Surrogate-model predictions

We ran surrogate HSE06 on the complex formed by As incorporated on the Hf sublattice and Zn incorporated on the Zr sublattice (As<sub>Hf</sub>–Zn<sub>Zr</sub>) in HfZrO<sub>4</sub> (HZO) [Pc, #7] (chemically ordered alloy) and found that its binding energy E<sub>b</sub> (positive = bound) for As<sub>Hf</sub><sup>•</sup> + Zn<sub>Zr</sub><sup>•</sup> ⇌ (As<sub>Hf</sub>–Zn<sub>Zr</sub>)<sup>••</sup> is 0.5 eV.
We ran ML-predicted HSE06 on In on C's site next to Sn on C's site in C [Fd-3m] and found that its binding energy E<sub>b</sub> (positive = bound) for In<sub>C</sub>′ + Sn<sub>C</sub><sup>×</sup> ⇌ (In<sub>C</sub>–Sn<sub>C</sub>)′ is -2.12 eV.
We ran estimated HSE06 on the complex formed by B incorporated on the In sublattice and S incorporated on the P sublattice (B<sub>In</sub>–S<sub>P</sub>) in InP (indium phosphide) and found that its binding energy E<sub>b</sub> (positive = bound) for neutral defects is -0.06 eV.
When the complex formed by Cu incorporated on the Ga sublattice and a N self-interstitial (Cu<sub>Ga</sub>–N<sub>i</sub>) in GaN (gallium nitride) is calculated with estimated HSE06, the binding energy E<sub>b</sub> (positive = bound) for Cu<sub>Ga</sub><sup>×</sup> + N<sub>i</sub><sup>••</sup> ⇌ (Cu<sub>Ga</sub>–N<sub>i</sub>)<sup>••</sup> is 2.38 eV.
We ran ML-predicted HSE06 on the complex formed by Ca incorporated on the Ga sublattice and Mg incorporated on the Ga sublattice (Ca<sub>Ga</sub>–Mg<sub>Ga</sub>) in monoclinic gallium oxide and found that its binding energy E<sub>b</sub> (positive = bound) for neutral defects is 0.55 eV.
We ran ML-predicted HSE06 on the complex formed by a F interstitial defect and a Na interstitial defect (F<sub>i</sub>–Na<sub>i</sub>) in h-boron nitride [P6<sub>3</sub>/mmc, #194] and found that its binding energy E<sub>b</sub> (positive = bound) for F<sub>i</sub><sup>×</sup> + Na<sub>i</sub><sup>•</sup> ⇌ (F<sub>i</sub>–Na<sub>i</sub>)<sup>•</sup> is 0.88 eV.
When the complex formed by B incorporated on the Al sublattice and a Mn interstitial defect (B<sub>Al</sub>–Mn<sub>i</sub>) in rhombohedral perovskite lanthanum aluminate is calculated with estimated HSE06, the binding energy E<sub>b</sub> (positive = bound) for B<sub>Al</sub><sup>×</sup> + Mn<sub>i</sub><sup>•</sup> ⇌ (B<sub>Al</sub>–Mn<sub>i</sub>)<sup>•</sup> is 1.09 eV.
We ran ML-HSE06 on Br on O's site next to Mg on Al's site in θ-Al2O3 [C2/m] and found that its binding energy E<sub>b</sub> (positive = bound) for E<sub>F</sub> at midgap is 0.89 eV.
We ran ML-HSE06 on the complex formed by In incorporated on the Si sublattice and N incorporated on the C sublattice (In<sub>Si</sub>–N<sub>C</sub>) in 4H-silicon carbide and found that its binding energy E<sub>b</sub> (positive = bound) for neutral defects is 3.93 eV.
We ran ML-HSE06 on the complex formed by Ti incorporated on the Si sublattice and a Li interstitial defect (Ti<sub>Si</sub>–Li<sub>i</sub>) in β-silicon nitride and found that its binding energy E<sub>b</sub> (positive = bound) for Ti<sub>Si</sub>′ + Li<sub>i</sub>′ ⇌ (Ti<sub>Si</sub>–Li<sub>i</sub>)′′ is 0.5 eV.
We ran ML-predicted HSE06 on the complex formed by Re incorporated on the Hf sublattice and Ti incorporated on the Hf sublattice (Re<sub>Hf</sub>–Ti<sub>Hf</sub>) in monoclinic hafnium oxide [P2<sub>1</sub>/c, #14] and found that its binding energy E<sub>b</sub> (positive = bound) for Re<sub>Hf</sub><sup>•</sup> + Ti<sub>Hf</sub><sup>×</sup> ⇌ (Re<sub>Hf</sub>–Ti<sub>Hf</sub>)<sup>•</sup> is 0.07 eV.
When Ti on Mo's site next to W on Mo's site in 2H-MoS2 [P63/mmc] is calculated with ML-HSE06, the binding energy E<sub>b</sub> (positive = bound) for E<sub>F</sub> at midgap is -0.15 eV.
We ran estimated HSE06 on the complex formed by Fe incorporated on the Cu sublattice and Mo incorporated on the Cu sublattice (Fe<sub>Cu</sub>–Mo<sub>Cu</sub>) in cuprite (cuprous oxide) and found that its binding energy E<sub>b</sub> (positive = bound) for E<sub>F</sub> at the VBM is -0.37 eV.
When the complex formed by Hf incorporated on the Zr sublattice and a Ni interstitial defect (Hf<sub>Zr</sub>–Ni<sub>i</sub>) in monoclinic zirconia [P2<sub>1</sub>/c, #14] is calculated with surrogate HSE06, the binding energy E<sub>b</sub> (positive = bound) for Hf<sub>Zr</sub><sup>×</sup> + Ni<sub>i</sub><sup>•</sup> ⇌ (Hf<sub>Zr</sub>–Ni<sub>i</sub>)<sup>•</sup> is 0 eV.
When interstitial Li next to interstitial Si in diamond cubic Si [Fd-3m] is calculated with surrogate HSE06, the binding energy E<sub>b</sub> (positive = bound) for Li<sub>i</sub><sup>•</sup> + Si<sub>i</sub><sup>••</sup> ⇌ (Li<sub>i</sub>–Si<sub>i</sub>)<sup>•••</sup> is -0.4 eV.
When the complex formed by a K interstitial defect and an O self-interstitial (K<sub>i</sub>–O<sub>i</sub>) in bixbyite indium oxide is calculated with ML-estimated HSE06, the binding energy E<sub>b</sub> (positive = bound) for neutral defects is 0.4 eV.